These calculated values have been blurred a little, so none is exact.

Within the approximate r²SCAN approximation, the segregation energy relative to bulk silicon for an interfacial Te_Ge or Te_Si defect in the Ge/Si(110) heterostructure (0.8×10¹⁴ per cm²) takes the value -0.14 eV.
Here the segregation energy relative to bulk silicon for interstitial O at the Ge/Si(110) interface (1.59×10¹⁴ per cm²) is given by approximate HSE06 as about -0.01 eV.
Within the approximate HSE06 approximation, the energy of segregation to the interface from within AlAs for B replacing Al or Ga at the interface of AlAs grown on GaAs(001) (1.56×10¹⁴ per cm²) takes the value -0.10 eV.
Evaluating the energy of segregation to the interface from within AlN for S in place of N at the interface of AlN on GaN(0001) (2.85×10¹⁴ per cm²) with approximate HSE06 gives about -0.57 eV.
At the approximate HSE06 level, the segregation energy relative to bulk silicon for C in place of Si at the interface of GaP on Si(001) (1.69×10¹⁴ per cm²) is about -0.43 eV.
We consider Zn in place of Ge or Si at the interface of Si0.5Ge0.5 on Si(001) (1.69×10¹⁴ per cm²) (remark: the alloy is an ordered stand-in), for which the approximate HSE06 segregation energy relative to bulk silicon is -0.4 eV.
